Output of a DFT surrogate (not first-principles results):

ML-hybrid DFT (HSE06) run on La₃FeGaS₇ (P6₃, no. 173) finished: electronic permittivity = 6.15
ML-r2SCAN+U and HSE06 run on Ra₂PtThO₆ (Fm3̄m, no. 225) finished: electronic permittivity = 4.74
ML-DFT (r2SCAN) run on KNaSc₂SnO₅ (Pm, no. 6) finished: electronic permittivity by r2SCAN = 4.30
ML-hybrid DFT (HSE06) run on TiVO₄(NO₃) (R3m, no. 160) finished: electronic permittivity = 3.90
ML-r2SCAN and r2SCAN+rVV10 run on Be2Ga2Se3S2 (P-3m1) finished: electronic permittivity = 5.96
ML-hybrid DFT (HSE06) run on Mo₂PtS₂O₈ (P4/nmm, no. 129) finished: electronic permittivity = 4.35
ML-DFT (r2SCAN) run on CsGa₃Sb₃AuSe₁₂ (P3, no. 143) finished: electronic permittivity by r2SCAN = 7.26
ML-DFT (r2SCAN) run on Li₂HfBr₆ (P3̄1m, no. 162) finished: electronic permittivity by r2SCAN = 3.59
ML-hybrid DFT (HSE06) run on C₄H₇NO₅ (P2₁2₁2₁, no. 19) finished: electronic permittivity = 2.37
ML-r2SCAN0 run on CaIn₂O₄ (Fd3̄m, no. 227) finished: electronic permittivity = 3.33
ML-r2SCAN+U and HSE06 run on TiV₂O₇ (P1̄, no. 2) finished: electronic permittivity = 4.83
ML-r2SCAN+U and HSE06 run on Cs₂RbTiF₆ (Immm, no. 71) finished: electronic permittivity = 2.17
ML-r2SCANh run on Lu₂Be₂GeO₇ (P4̄2₁m, no. 113) finished: electronic permittivity = 3.42
ML-DFT (r2SCAN) run on C₆H₁₁Cl₃O₂ (P2₁, no. 4) finished: electronic permittivity = 2.41
ML-DFT (r2SCAN) run on double perovskite Ca₂InSbO₆ finished: electronic permittivity = 3.88
ML-DFT (r2SCAN) run on NaMg(SO4)F (C2/c) finished: electronic permittivity = 2.28
ML-DFT (r2SCAN) run on V₂CrGeW₃O₁₉ (C2/c, no. 15) finished: electronic permittivity by r2SCAN = 4.75
ML-DFT (r2SCAN) run on GaAsSe (Pnna, no. 52) finished: electronic permittivity = 8.1
ML-r2SCANh run on ZrZnAsN (P3m1, no. 156) finished: electronic permittivity = 12.3
ML-DFT (r2SCAN) run on Zn₂CdSe₃ (Cmc2₁, no. 36) finished: electronic permittivity by r2SCAN = 6.36
ML-DFT (r2SCAN) run on Sr3Cd2P2S2 (P21/c) finished: electronic permittivity by r2SCAN = 6.60
ML-DFT (r2SCAN) run on wurtz-kesterite Cu₂ZnSiS₄ finished: electronic permittivity = 6.70
ML-hybrid DFT (HSE06) run on Fr₂KCoF₆ (C2/m, no. 12) finished: electronic permittivity = 2.37
ML-DFT (r2SCAN) run on Al₂Mo₃O₁₂ (R3̄c, no. 167) finished: electronic permittivity by r2SCAN = 2.97